Surrogate-model predictions

[estimated HSE06] polar orthorhombic HfO2 in Pca21, In_Hf-N_O pair (remark: shallow levels aren't counted): thermodynamic 0/-1 level above the valence band = 2.12 eV
[ML-predicted HSE06] corundum (Al2O3), As_O-Y_Al complex (remark: shallow levels aren't counted): thermodynamic charge transition level (+5/+4) from the valence band = 0.58 eV
[estimated HSE06] hexagonal GaN, 1NN complex of substitutional Li on the Ga site with Cl occupying one N site (remark: shallow levels aren't counted): transition level above valence band (+1/0) = 0.36 eV
[surrogate HSE06] tetragonal SrTiO3, extra Na atom between lattice sites and substitutional Zn on the Sr site on neighbouring sites (remark: shallow levels aren't counted): thermodynamic charge transition level (+1/-1) from the valence band = 3.27 eV
[ML-estimated HSE06] wurtzite AlN, nearest-neighbor pair of a Cl interstitial and a Mn_Al substitution (remark: shallow levels aren't counted): ε(0/-1) above the valence band maximum = 3.65 eV
[estimated HSE06] hexagonal GeO2, complex of Be on the Ge site and Ti at a Ge site (remark: shallow levels aren't counted): transition level above valence band (+2/+1) = 0.13 eV
[ML-estimated HSE06] zinc-blende ZnSe, 1NN complex of the N-on-Se substitution with As substituting for Se (remark: shallow levels aren't counted): ε(0/-2) referenced to the valence band edge = 0.89 eV
[ML-estimated HSE06] m-ZrO2, Se_O-Na_i pair (remark: shallow levels aren't counted): transition level for 0/-1 relative to the VBM = 5 eV